Machine-learning estimates, not calculations

We ran surrogate r²SCAN+rVV10 on P6422 TaSi2(10-10) on I4/mmm Mn2Au(103) and found that its work per unit area to separate the interface into two free surfaces is 2.88 J/m^2.
When Ti8C5(01-12) [R-3m]/Li(110) [Im-3m] is calculated with surrogate r²SCAN+rVV10, the work per unit area to separate the interface into two free surfaces is 1.55 J/m^2.
When Al(100) [Fm-3m]/VRh3(100) [Pm-3m] is calculated with surrogate r²SCAN+rVV10, the work per unit area to separate the interface into two free surfaces is 5.23 J/m^2.
We ran surrogate r²SCAN+rVV10 on Nb3Sn(111) [Pm-3n]/NbPd3(101) [I4/mmm] and found that its work per unit area to separate the interface into two free surfaces is 4.4 J/m^2.